Rough figures, taken from calculations and perturbed at random.

The approximate r2SCAN+rVV10 with HSE06 band edges conduction band step from the bottom layer to the top layer for 1L-LaOBr/1L-CdI$_{2}$ is 0.92 eV.
The value we adopt for the approximate r2SCAN rigid work of separation of Os$_{3}$Ta on top of a-ZrO$_{2}$ (remark: a learned potential made the glass) is 3.32 J m⁻².
The table lists the approximate r2SCAN+rVV10 with HSE06 band edges valence band step from the top layer to the bottom layer for 1L-GeI$_{2}$/1L-MoTe$_{2}$ (remark: this method failed a lab check: barrier for holes) as 1.45 eV.
Entry for the C$_\text{B}$–C$_\text{N}$ complex in h-boron nitride: approximate PBE0 (+/0) thermodynamic transition level above the valence band edge = 0.70 eV.
The E$_{c}$ − E$_{F}$ at the interface obtained with approximate r2SCAN+rVV10 with HSE06 band edges for the LaZn(100)/AgYTe$_{2}$(001) contact (remark: this method failed a lab check: a barrier's change between two metals on one substrate) is 0.17 eV.
The approximate r2SCAN (Ansatz, unrelaxed) number for the ΔE$_{seg}$ (bulk reference) of the boron dopant replacing silicon at site 1 of atomic plane 3 (coordinated by 4 Si) at the interface between silicon and amorphous Ti$_{0.50}$Si$_{0.50}$, sample 25 is about -0.43 eV.
The approximate r2SCAN number for the migration barrier E$_{m}$ in the [1 0 $\bar{1}$] direction of diffusion of titanium-site zinc via titanium vacancies in orthorhombic TiSi$_{2}$ (titanium disilicide) (Fddd, C54) is about 3.15 eV.
The approximate HSE06 result for the 3D migration energy barrier E$_{m}$ of helium diffusing interstitially in cubic BN (boron nitride) (F$\bar{4}$3m, zinc-blende, neutral) is 2.28 eV.
The ΔE (main interface site → interstitial site in Si interior) that approximate r2SCAN assigns to Br as an interstitial at the interface of GaP on Si(001) (1.69×10¹⁴ per cm²) is 0.21 eV.
The approximate r2SCAN data give the shift of the VBO and CBO (Al$_{0.5}$Ga$_{0.5}$As − GaAs) for substitutional Sb on the As site at the Al$_{0.5}$Ga$_{0.5}$As/GaAs(001) interface (0.78×10¹⁴ cm⁻²) as about -0.02 eV.
For a system consisting of the KMgF$_{3}$(110) (cubic perovskite type)/Rh(111) interface, the approximate r2SCAN+rVV10 with HSE06 band edges E$_{c}$ − E$_{F}$ at the interface is 4.25 eV.
Approximate HSE06 + spin-orbit coupling predicts the ΔE$_{seg}$ (bulk reference) for the phosphorus dopant replacing silicon at site 1 of atomic plane 2 (coordinated by 4 Si) at the interface between silicon and amorphous Co$_{0.50}$Si$_{0.50}$, sample 2 to be about -1.10 eV.
The metastable (-/2-) thermodynamic transition level below the conduction band edge for the Ga$_\text{Hf}$–La$_\text{Hf}$ complex in monoclinic ordered Hf$_{0.5}$Zr$_{0.5}$O$_{2}$ (Pc, ordered alloy phase), according to approximate HSE06, is 5.08 eV.
In this work, the (5+/3+) thermodynamic transition level above the valence band edge for N$_\text{O}$ in monoclinic ordered Hf$_{0.5}$Zr$_{0.5}$O$_{2}$ (Pc, ordered alloy phase) (remark: the host may rearrange around N_O(+5); N_O(+5) may not be converged) at the approximate HSE06 level is 0.76 eV.
If approximate r2SCAN is used for the C$_\text{O}$–Sn$_\text{In}$ complex in bixbyite indium oxide, the resulting metastable (3+/2+) thermodynamic transition level above the valence band edge is 1.0 eV.
Entry for the Cu Σ17(410) GB + one Cu vacancy (roomy site): approximate r2SCAN (Ansatz, on a learned potential's structure, mesh ang: 32) average segregation energy per defect = 0.3 eV.
